ML-PBE0 gives InZn3Hf3F21 (space group P4212) a static dielectric constant ε0 of 6.7.